Estimates for ideal, clean interfaces

We ran ML-predicted r2SCAN+rVV10 on I4/mmm Ba2HfS4(001) on R-3c AlF3(10-14) and found that its interface separation energy is 0.5 J m-2.
We ran ML-predicted r2SCAN+rVV10 on orthorhombic zirconium monosilicide (010) grown on orthorhombic ruthenium diarsenide (101) (remark: this method failed a lab check: work of separation) and found that its interface separation energy is 2.6 J m-2.
When orthorhombic copper monotelluride (001) grown on orthorhombic yttrium monosilicide (010) is calculated with ML-predicted r2SCAN+rVV10, the interface separation energy is 1.3 J m-2.
We ran ML-predicted r2SCAN+rVV10 on hexagonal LaGa2(10-11) grown on cubic iron(110) and found that its interface separation energy is 2.8 J m-2.